Approximate values from a learned model for real and hypothetical materials

Sr₃Er₄O₉ (space group R32, no. 155)
functional: ML-r2SCAN meta-GGA
vibrational free energy at 600 K: -98 meV/atom